Learned estimates of DFT results for possibly hypothetical materials (not first-principles results)

Within ML-HSE06, Tc3Ni2O8 (space group P6_3mc) is found to have an ion-clamped dielectric constant of 6.13.
Within ML-r2SCAN, AlLaO3 (space group P2_1/c) is found to have an ε_elec from r2SCAN of 3.52.
TaOsLaO6 (space group Pna2_1) was studied in ML-HSE06, where its ion-clamped dielectric constant equals 5.77.
Nb2Mg2O7 (space group Fd-3m) was studied in ML-HSE06, where its ion-clamped dielectric constant equals 4.70.
BeK2Se2 (space group Ibam) was studied in ML-r2SCAN, where its ε_elec from r2SCAN equals 3.81.
Co2GaInZn2O9 (space group Cm) was studied in ML-r2SCAN, where its ion-clamped dielectric constant equals 7.59.
Within ML-r2SCAN, ZnTa3Ba8Sb3O21 (space group Cm) is found to have an ion-clamped dielectric constant of 4.46.
Mo4GaTe8 (space group R3) was studied in ML-r2SCAN and HSE06, where its ion-clamped dielectric constant equals 14.1.
NpSm2NaO6 (space group P2_1/c) was studied in ML-HSE06, where its ion-clamped dielectric constant equals 3.85.
Within ML-r2SCAN, Li4Hf2Si3O12 (space group R-3c) is found to have an ε_elec from r2SCAN of 2.97.
Within ML-HSE06, IrRuLaBa3O9 (space group P6_3mc) is found to have an ion-clamped dielectric constant of 5.46.
Sn2Tb2O7 (space group P-1) was studied in ML-HSE06, where its ion-clamped dielectric constant equals 3.79.